Estimates, from a fitted model

# ML-estimated volume per atom [Å³ per atom]; ML-estimated heat conductivity [W/(m K)]; ML-estimated compression modulus [gigapascals]; ML-estimated Debye temperature [kelvin]; ML-estimated shear modulus [GPa]
Pt₀.₈Ni₀.₂Se = 18.97 3.0 107 205 30.4
PrTm₆ClO₁₀ = 15.00 2.6 138 379 63
LaNb₂B₆ = 10.94 40 213 753 180
Br₂BiO₃ = 19.03 1.1 41.7 179 16.9
Ag₂CdSe₂O₆ = 14.64 0.79 49.8 233 18.7
CeSeHoO₅ = 14.85 2.0 97 349 42.1
H₇PbC₃NClO = 11.23 1.0 17.7 231 8.9
Na₂CdI₄ = 38.3 0.49 12.8 115 5.4
Cs₂Ta₇Br₆Cl₁₂ = 25.9 1.3 23.5 149 12.4
BaTl₂O₄ = 15.74 1.8 111 248 35.7
BaAsCl₅ = 29.3 0.63 16.9 178 8.7
Be3SiNi2S7 = 15.84 3.2 80 438 41.1
KHf₂Sb₃O₁₂ = 15.17 4.6 86 361 46.3
Eu₄C₂N₄Cl₅ = 20.0 2.1 41.4 230 18.7
Na₂Cu₃Hf₄O₁₂ = 11.55 3.0 137 414 71
Si₂Ag₂H₉ = 11.72 1.3 18.0 242 8.3
V₃FeO₁₀ = 14.14 2.7 53 393 29.1
HfFe₀.₈₅Mn₀.₁₅Ge = 15.58 3.6 158 351 81
CeCr₂Si₂ = 17.09 6.8 100 387 61
Ca₃Ge₃Cl₂ = 24.5 3.0 44.8 317 25.7
YCd2AgTe4 = 30.9 0.74 36.9 165 15.5
TaSi = 15.13 25 217 406 113
Sr₂LiReO₆ = 12.24 2.3 102 365 48.1
As₄O₁₄Rb₂Zn₃ = 15.16 1.8 44.1 313 24.3